Estimates for ideal, clean interfaces

Calculations on Fm-3m Li2Se(111) on Pnma GeSe(001) with estimated r²SCAN+rVV10 yield an ideal work of separation of 0.27 J/m². Calculations on cubic NdB6 (111)/cubic Al (111) with estimated r²SCAN+rVV10 yield an ideal work of separation of 1.63 J/m². With estimated r²SCAN+rVV10, we obtain for hexagonal BaAg5 (11-21)/tetragonal Ta5Ge3 (101) an ideal work of separation of 2.62 J/m². Calculations on hexagonal Ru7B3 (0001)/cubic Mo (111) with estimated r²SCAN+rVV10 yield an ideal work of separation of 5.66 J/m². Calculations on C2/m TiO(20-1) on I-42m Cu2CdSiTe4(001) with estimated r²SCAN+rVV10 (remark: this method failed a lab check: work of separation) yield an ideal work of separation of 1.52 J/m². Calculations on tetragonal NbRu (101)/cubic ScAl3 (100) with estimated r²SCAN+rVV10 yield an ideal work of separation of 3.84 J/m². With estimated r²SCAN+rVV10, we obtain for orthorhombic Sr2SnS4 (010)/orthorhombic NaAlF4 (010) an ideal work of separation of 0.37 J/m². Calculations on cubic Na (110)/rhombohedral CuRhO2 (01-12) with estimated r²SCAN+rVV10 (remark: this method failed a lab check: work of separation) yield an ideal work of separation of 1.35 J/m².